ML-r²SCAN predicts that rhombohedral ZnSiO3 (space group R-3, rhombohedral) has an electronic dielectric constant of 3.53.
ML-HSE06 gives orthorhombic HfTiO4 (space group Pca2_1, orthorhombic) an electronic dielectric constant of 5.02.
ML-HSE06 predicts that hexagonal ScHSeS (space group P6_3/m, hexagonal) has an electronic dielectric constant of 5.42.
ML-r²SCAN+U and HSE06 gives LaCrS3 (space group P21/c) an electronic dielectric constant of 8.1.